Estimated by a model fitted to DFT

zinc-blende ZnS, Cu replacing a Zn atom paired with an extra, interstitial Cl atom | surrogate HSE06 | fixed-charge binding energy for Cu_Zn(0) + Cl_i(+1) → Cu_Zn–Cl_i(+1) 0.49 eV
monoclinic HfO2 [P21/c], Nb occupying one Hf site immediately neighbouring P at a site normally held by O | ML-HSE06 (remark: shallow levels aren't counted) | thermodynamic charge transition level (+8/+6) from the valence band 1 eV
c-Si, Au_Si-Zn_Si complex | estimated HSE06 | binding energy (positive if they attract) (between neutral defects) 1.68 eV
3C-SiC, O_Si with a neighbouring V_Si carrying total charge -2 | surrogate HSE06 | diffusion barrier 5.13 eV
HfSiO4 [I41/amd], Mn atom occupying a Hf site next to Se substituting for O | ML-HSE06 | stabilization energy of the pair in Mn_Hf(0) + Se_O(0) → Mn_Hf–Se_O(0) 1.11 eV
LiTaO3 [R3c], selenium hopping via vacancies, rhombohedral, on O's site, paired with a vacancy of O, charge 0 | estimated r2SCAN | energy barrier for diffusion (excluding formation) 3.58 eV
HfZrO4 [Pc], 1NN complex of B substituting for Zr with the Ge-on-Hf substitution, an ordered alloy | ML-estimated HSE06 (remark: shallow levels aren't counted) | transition level above valence band (-1/-3) 4.3 eV
2H-AlN, As_N-P_Al pair | ML-predicted HSE06 | Fermi-level-dependent binding energy at mid-gap 0.88 eV
corundum (Al2O3), nearest-neighbor pair of Nb at an Al site and Ca in place of one Al atom | ML-predicted HSE06 | charge-conserving binding energy for Ca_Al(0) + Nb_Al(+2) → Ca_Al–Nb_Al(+2) 0.46 eV
GeO2 [P42/mnm], interstitial N atom carrying total charge -3, rutile | ML-predicted r2SCAN | activation energy for migration 1.67 eV
ZrO2 [P21/c], substitutional Mo on the Zr sublattice diffusing with a Zr vacancy carrying total charge -2, monoclinic | ML-predicted r2SCAN | migration barrier 3.1 eV
diamond, K_C-Ti_C pair | surrogate HSE06 (remark: shallow levels aren't counted) | ε(+2/+1) above the valence band maximum 0.27 eV
In2O3 [Ia-3], Pt migration by the interstitial mechanism, bixbyite, charge +4 | ML-predicted r2SCAN | long-range migration barrier 1.99 eV
hexagonal La2O3, Ni atom occupying a La site next to a Mn_i interstitial | ML-estimated HSE06 | binding energy of the pair in charge state +3 1.76 eV
bixbyite Y2O3, Sn_Y-Mn_i pair | ML-predicted HSE06 | binding energy (positive if they attract) (Sn_Y(+1) + Mn_i(+4) → Sn_Y–Mn_i(+5)) -0.84 eV
ZnSe [F-43m], Se-site S with an adjacent Se vacancy in the +2 charge state, zinc-blende | ML-estimated r2SCAN | hopping barrier for long-range diffusion 1.51 eV